Neural-network predictions for materials that may not exist (not first-principles results).

InZnTa2O6 (space group P4mm, No. 99)
functional: ML-HSE06
estimated energy gap: 0.00 eV

Fm-3m LiF(100) on Pm-3m K3TeI(100)
functional: ML-r2SCAN+rVV10 with HSE06 band edges
valence-band edge of LiF above that of K3TeI: -5.37 eV

La3Mn5TaO14 (space group I-42d)
functional: ML-r²SCAN
m_e*: 1.73 m_e

AlxGa1−xSb (x = 0.5625)/In0.4375Al0.5625As0.1875Sb0.8125 (substrate: GaSb(001))
functional: ML-HSE06 + SOC
remark: this method failed a lab check
valence-band edge of Al0.5625Ga0.4375Sb above that of In0.4375Al0.5625As0.1875Sb0.8125: 0.01 eV

Al2Ag3Sb3Rh2Se9 (space group R-3)
functional: ML-r²SCAN
m_e*: 0.51 m_e

ruthenium aluminide (110)/yttrium orthovanadate (100)
functional: ML-r2SCAN+rVV10 with HSE06 band edges
n-SBH: 0.41 eV

MnBe3SiSn3Pd4 (space group P-3m1, No. 164)
functional: ML-r²SCAN
ΔH_f: -0.31 eV atom⁻¹

Al0.125Ga0.875As0.125Sb0.875/In0.75Al0.25Sb on In0.9375Al0.0625As(001)
functional: ML-HSE06 + SOC
remark: this method failed a lab check
valence-band edge of Al0.125Ga0.875As0.125Sb0.875 above that of In0.75Al0.25Sb: -0.26 eV

MgCdSi2As4 (space group I-4), at 300 K
functional: ML-r²SCAN
phonon thermal conductivity of the isotopically pure crystal: 10.2 W/(m K)

LaSrBa2O6 (space group P4mm, No. 99)
functional: ML-r²SCAN
ΔH_f: -2.66 eV atom⁻¹

amorphous silica with a crystalline TaTiN2 metal gate
functional: ML-r²SCAN
remark: a learned potential made the glass
unrelaxed W_sep: 0.42 J m⁻²

gallium phosphide/Al0.5Ga0.5As0.75Sb0.25 (substrate: GaAs(001))
functional: ML-HSE06 + SOC
remark: this method failed a lab check
valence-band edge of GaP above that of Al0.5Ga0.5As0.75Sb0.25: -0.45 eV

SiC (silicon carbide) (space group R3m, No. 160), Si(C) center
functional: ML-DD-RSH-CAM
remark: further charges may be stable
(+1/0) thermodynamic transition level above the valence band edge: 0.49 eV

Ba3Pd2Ca2 (space group Immm)
functional: ML-r²SCAN
ΔH_f: -0.37 eV atom⁻¹

Ge4OCl (space group I4_1md, No. 109)
functional: ML-HSE06
estimated energy gap: 0.00 eV

MgY3C3 (001) surface (space group Pmma, No. 51)
functional: ML-r²SCAN
E_vac − E_F: 3.41 eV